Surrogate-model predictions

Task: estimate the estimated r2SCAN+rVV10 result for P41212 TeO2(110) on R-3m RbErO2(10-14).
Answer: interfacial work of separation 1.22 J/m²

Q: What does estimated r2SCAN+rVV10 give for an orthorhombic TlAgTe(100)/trigonal CaMg$_2$Sb$_2$(0001) junction?
A: The interfacial work of separation is 0.67 J/m².

Q: What does estimated r2SCAN+rVV10 give for a tetragonal MnIr(110)/monoclinic Bi$_2$In$_4$S$_9$(001) junction (remark: this method failed a lab check: work of separation)?
A: The interfacial work of separation is 2.27 J/m².

Task: estimate the estimated r2SCAN+rVV10 result for the CuAu(101)/CdF$_2$(110) interface (remark: this method failed a lab check: a work of adhesion's change between two substrates).
Answer: interfacial work of separation 0.91 J/m²

Task: estimate the estimated r2SCAN+rVV10 result for a C49 ZrSi$_2$(010)/CsCl-type TmTl(110) junction.
Answer: interfacial work of separation 2.57 J/m²

Q: What does estimated r2SCAN+rVV10 give for a pyrochlore Bi$_2$Ir$_2$O$_7$(110)/monoclinic HfSe$_3$(10$\bar{1}$) junction (remark: this method failed a lab check: work of separation)?
A: The interfacial work of separation is 1.16 J/m².

Q: What does estimated r2SCAN+rVV10 give for a tetragonal AlInAs$_2$(001) [zincblende (100)]/orthorhombic LaYO$_3$(100) junction?
A: The interfacial work of separation is 0.96 J/m².

Q: What does estimated r2SCAN+rVV10 give for a C15 NdPt$_2$(100)/bcc Nb(100) junction?
A: The interfacial work of separation is 4.12 J/m².

Task: estimate the estimated r2SCAN+rVV10 result for a hexagonal TaSi$_2$(10$\bar{1}$1)/tetragonal FePd(101) junction.
Answer: interfacial work of separation 3.64 J/m²

Task: estimate the estimated r2SCAN+rVV10 result for Ir(111) on BaF2(110) (fluorite structure) (remark: this method failed a lab check: a work of adhesion's change between two substrates).
Answer: interfacial work of separation 0.5 J/m²

Task: estimate the estimated r2SCAN+rVV10 result for a cubic VN(100)/CsCl-type ThTe(111) junction.
Answer: interfacial work of separation 1.94 J/m²

Q: What does estimated r2SCAN+rVV10 give for an orthorhombic PtSi(011)/cubic Fe(100) junction?
A: The interfacial work of separation is 3.45 J/m².